1. a-HfO2 with a GaMo metal gate: ML-r2SCAN meta-GGA (remark: a learned potential made the glass; this method failed a lab check) Φ_m,eff 3.95 eV
2. a-Al2O3 with a Cr3Ta metal gate: ML-r2SCAN meta-GGA (remark: a learned potential made the glass; this method failed a lab check) Φ_m,eff 3.98 eV
3. a-SiO2 with a Pt3Cd metal gate: ML-r2SCAN meta-GGA (remark: a learned potential made the glass; this method failed a lab check) Φ_m,eff 4.31 eV
4. a-Al2O3 with a Bi3Pd metal gate: ML-r2SCAN meta-GGA (remark: a learned potential made the glass; this method failed a lab check) Φ_m,eff 4.33 eV
5. ReMo on amorphous HfSiO4: ML-r2SCAN meta-GGA (remark: a learned potential made the glass; this method failed a lab check) Φ_m,eff 4.20 eV
6. a-SiO2 with a CuRe metal gate: ML-r2SCAN meta-GGA (remark: a learned potential made the glass; this method failed a lab check) Φ_m,eff 4.04 eV
7. crystalline HfV on amorphous ZrO2 with 7 O/nm² between them: ML-r2SCAN meta-GGA (remark: a learned potential made the glass; this method failed a lab check) Φ_m,eff 3.50 eV
8. a-HfO2 with a crystalline Ta3W metal gate, with 2 interfacial O atoms per nm²: ML-r2SCAN meta-GGA (remark: a learned potential made the glass; this method failed a lab check) Φ_m,eff 3.82 eV
9. a-HfSiO4 with a crystalline V metal gate: ML-r2SCAN meta-GGA (remark: a learned potential made the glass; this method failed a lab check) Φ_m,eff 4.06 eV
10. a-Al2O3 with a crystalline Hf3Mo metal gate, with 2 interfacial O atoms per nm²: ML-r2SCAN meta-GGA (remark: a learned potential made the glass; this method failed a lab check) Φ_m,eff 3.66 eV
11. a-HfO2 with an AlTi metal gate: ML-r2SCAN meta-GGA (remark: a learned potential made the glass; this method failed a lab check) Φ_m,eff 3.61 eV
12. largely disordered LuPd on amorphous Al2O3 with 7 O/nm² between them: ML-r2SCAN meta-GGA (remark: a learned potential made the glass; this method failed a lab check) Φ_m,eff 3.78 eV